Estimated by a model fitted to DFT

With ML-estimated r2SCAN+rVV10, we obtain for the ScNbO4(010) [P2/c]/MgCN2(01-12) [R-3m] interface a work of separation of 1.04 J/m². Calculations on the ZrN(100) [Fm-3m]/Sn(110) [I4_1/amd] interface with ML-estimated r2SCAN+rVV10 yield a work of separation of 1.41 J/m². With ML-estimated r2SCAN+rVV10, we obtain for P63/mmc Cd(0001) on 4H SiC(0001)A (remark: this method failed a lab check: work of separation) a work of separation of 1.97 J/m². With ML-estimated r2SCAN+rVV10, we obtain for the TmIn3(110) [Pm-3m]/SnO(001) [P4/nmm] interface (remark: this method failed a lab check: work of separation) a work of separation of 0.74 J/m². Calculations on Im-3m Li(110) on R3c LiTaO3(11-20) with ML-estimated r2SCAN+rVV10 (remark: this method failed a lab check: work of separation) yield a work of separation of 1.69 J/m². With ML-estimated r2SCAN+rVV10, we obtain for La(001) on a LaGaO3(120) substrate (remark: this method failed a lab check: a work of adhesion's change between two substrates) a work of separation of 2.25 J/m². With ML-estimated r2SCAN+rVV10, we obtain for the HfTe2(0001) [P-3m1]/Na2Se(111) [Fm-3m] interface (remark: this method failed a lab check: work of separation) a work of separation of 0.26 J/m². Calculations on the IrAs3(110) [Im-3]/Cu2HgSiTe4(110) [I-42m] interface with ML-estimated r2SCAN+rVV10 yield a work of separation of 1.8 J/m². Calculations on Im-3m Ta(110) on P63/mmc Er(10-11) with ML-estimated r2SCAN+rVV10 yield a work of separation of 3.24 J/m². Calculations on Pm-3m TmIn3(100) on Fm-3m TaN(100) with ML-estimated r2SCAN+rVV10 yield a work of separation of 2.09 J/m². With ML-estimated r2SCAN+rVV10, we obtain for the ZrGe(010) [Pnma]/K(100) [Im-3m] interface a work of separation of 0.88 J/m². Calculations on the RuO2(110) [P4_2/mnm]/TlSbTe2(11-20) [R-3m] interface with ML-estimated r2SCAN+rVV10 (remark: this method failed a lab check: work of separation) yield a work of separation of 0.88 J/m². Calculations on the Ni5Ge3(100) [C2]/Y2SiO5(10-1) [C2/c] interface with ML-estimated r2SCAN+rVV10 (remark: this method failed a lab check: work of separation) yield a work of separation of 1.37 J/m². Calculations on Cu3Au(111) on a rutile-type GeO2(100) substrate with ML-estimated r2SCAN+rVV10 (remark: this method failed a lab check: a work of adhesion's change between two substrates) yield a work of separation of 0.7 J/m². With ML-estimated r2SCAN+rVV10, we obtain for Fm-3m Cu(110) on P63/mmc Ti2GaC(10-10) a work of separation of 2.04 J/m². Calculations on F-43m CdSe(110) on Pnma YF3(010) with ML-estimated r2SCAN+rVV10 yield a work of separation of 0.42 J/m². Calculations on Pbcn V2C(110) on I4/mmm ZrH2(101) with ML-estimated r2SCAN+rVV10 yield a work of separation of 2.91 J/m². Calculations on the ThP(100) [Fm-3m]/ZnSiAs2(101) [I-42d] interface with ML-estimated r2SCAN+rVV10 (remark: this method failed a lab check: work of separation) yield a work of separation of 0.82 J/m². With ML-estimated r2SCAN+rVV10, we obtain for P4/mcc TaTe4(100) on P2/c LuTaO4(11-1) (remark: this method failed a lab check: work of separation) a work of separation of 0.35 J/m². Calculations on Pm-3m ScRh3(100) on Fm-3m HfO2(110) with ML-estimated r2SCAN+rVV10 (remark: this method failed a lab check: work of separation) yield a work of separation of 1.91 J/m². Calculations on the YAg(100) [Pm-3m]/Rb2S3(010) [Cmc2_1] interface with ML-estimated r2SCAN+rVV10 (remark: this method failed a lab check: work of separation) yield a work of separation of 3.26 J/m². With ML-estimated r2SCAN+rVV10, we obtain for the YNiBi(110) [F-43m]/Li2AgSb(110) [F-43m] interface a work of separation of 1.91 J/m². Calculations on the AuSn4(010) [Ccce]/HfRu(100) [Pm-3m] interface with ML-estimated r2SCAN+rVV10 yield a work of separation of 3.75 J/m². Calculations on the ZrNi3(10-10) [P6_3/mmc]/TaB(010) [Cmcm] interface with ML-estimated r2SCAN+rVV10 yield a work of separation of 5.38 J/m². Calculations on P63/mmc K3Bi(0001) on Cmcm CaSO4(100) with ML-estimated r2SCAN+rVV10 yield a work of separation of 0.49 J/m². Calculations on I4/m Ti4O5(001) on Pm-3m Ni3Si(100) with ML-estimated r2SCAN+rVV10 yield a work of separation of 3.19 J/m². Calculations on Fd-3m LaNi2(110) on Pnma Sr3SiO(100) with ML-estimated r2SCAN+rVV10 (remark: this method failed a lab check: work of separation) yield a work of separation of 1.55 J/m². With ML-estimated r2SCAN+rVV10, we obtain for the TaSb2(10-1) [C2/m]/ThN(100) [Fm-3m] interface a work of separation of 1.68 J/m². With ML-estimated r2SCAN+rVV10, we obtain for the Hf2S(10-12) [P6_3/mmc]/HfRu(110) [Pm-3m] interface a work of separation of 3.76 J/m². Calculations on P63/mmc Ti2AlC(0001) on I4/mmm HfH2(112) with ML-estimated r2SCAN+rVV10 yield a work of separation of 2.89 J/m². With ML-estimated r2SCAN+rVV10, we obtain for the Hf3Te2(001) [I4/mmm]/Al2TiO5(010) [Cmcm] interface (remark: this method failed a lab check: work of separation) a work of separation of 0.41 J/m². With ML-estimated r2SCAN+rVV10, we obtain for Cmcm CrB(111) on P-3m1 CaZn2P2(0001) (remark: this method failed a lab check: work of separation) a work of separation of 1.6 J/m².